ML estimates (not first-principles results).

Formula, Symmetry, System, Theory, Remark, (+/0) CTL above the VBM [eV]
CaGeO3, "Pnma, #62", point defect La_Ca, ML-HSE06, further charges may be stable, 3.94
FeSi4As4, "P1, #1", point defect v_As, ML-r2SCAN with HSE06 band edges, further charges may be stable, 0.73
LaGaPo2, "R-3m, #166", point defect v_Po, ML-HSE06, further charges may be stable, 0.33
xenotime TbPO4, -, point defect C_O, ML-r2SCAN with HSE06 band edges, further charges may be stable; 4f levels left out, 2.40
CaCuScTe2S, "Cmcm, #63", point defect Zr_Sc, ML-DD-RSH-CAM, further charges may be stable, 0.90
BeGa2O4, Pnma, Mn on Be's site, ML-r2SCAN with HSE06 band edges, further charges may be stable, 2.53
PtS2, R-3m, F on S's site, ML-DD-RSH-CAM, further charges may be stable, 0.97
lanthanum yttrium indium nitride La2Y5In3N10, "Pmna, #53", point defect N_i, ML-DD-RSH-CAM, further charges may be stable, 1.02
scandium vanadium oxide ScVO4, "I41/a, #88", point defect H_i, ML-HSE06, further charges may be stable, 2.41
ordered In0.5Ga0.5N, "P-4m2, #115", point defect N_i, ML-r2SCAN+rVV10 with HSE06 band edges, further charges may be stable, 1.32
C12H11ClN4O, "P-1, #2", point defect K_H, ML-HSE06, further charges may be stable, 0.92
zinc tantalum nitride Zn2TaN3, "Cmc21, #36", point defect Al_Zn, ML-r2SCAN with HSE06 band edges, further charges may be stable, 3.26
Ag2MgGeS4, "C2, #5", point defect As_S, ML-r2SCAN+rVV10 with HSE06 band edges, further charges may be stable, 0.30
barium titanium fluoride BaTiF6, "R-3m, #166", point defect Pm_Ba, ML-r2SCAN with HSE06 band edges, further charges may be stable; 4f levels left out, 4.95
ordered Ba1.5Ca0.5Si, "Ibam, #72", point defect Li_Ca, ML-HSE06, further charges may be stable, 0.01
Mg2CdZnS4, I-42m, interstitial H, ML-r2SCAN with HSE06 band edges, further charges may be stable, 2.52